The numbers that follow are not calculations or measurements: all are machine-learned estimates of what the specified method would give. Some random noise has been added.

We report the surrogate HSE06 incremental interstitial binding energy for one Ag atom in an interstitial position added to a cluster of three Te substituted next to a vacancy in Ge (remark: all defects neutral) as about 2.1 eV.
Estimated interface segregation energy (lowest-energy interface site minus semiconductor bulk site) for a single Pd interstitial at the buried interface of TaB2-covered SiGe(110) (remark: an idealized interface) (surrogate r2SCAN): -1.3 eV.
System: a single O interstitial in the first coordination shell of Cr substituting for Zr in monoclinic ZrO2; functional: surrogate HSE06; neutral-state binding energy: 0.8 eV.
When one Sc atom in place of a host Si atom and Sn substituting for Si in adjacent positions in the silicon lattice is treated with surrogate HSE06, the defect-pair binding energy (all species neutral, positive for attraction) is 0.5 eV.
For Pd at an interstitial site at an interface site in the NiZn/Si(001) stack (remark: an idealized interface), surrogate r2SCAN gives the segregation energy (best interface site versus semiconductor bulk, negative values favour pile-up) as -1.66 eV.
For the segregation energy (negative when the best interface site is more stable than a site inside the semiconductor) for the Zn interstitial located at the Si(111)/Rh boundary (remark: an idealized interface), the surrogate r2SCAN value is about -2.6 eV.
Modelling one Mo atom in an interstitial position at the interface between EuSi2 (ThSi2 type) and SiGe(001) (remark: an idealized interface) with surrogate r2SCAN, one finds that the dopant segregation energy (positive if the dopant prefers the semiconductor interior to every interface site) is -1.9 eV.
Checked the surrogate r2SCAN relaxed separation energy per unit area for the Cu(001)/VSi-ended V3Si(001) (A15 structure) interface after the addition of Cl at a dose of 4.6e14 cm^-2 (remark: not checked against measurements) and got 0.14 J/m².
The surrogate HSE06 result for the neutral-interstitial binding energy of Si containing one Ru atom in an interstitial position attached to the vacancy-dopant cluster Ga3V is 2.39 eV.
Turning to one Zn atom in an interstitial position directly beside a single Re atom replacing Si in silicon, the surrogate HSE06 pair dissociation energy (energy needed to split the neutral pair into isolated neutral defects) amounts to 3.16 eV.
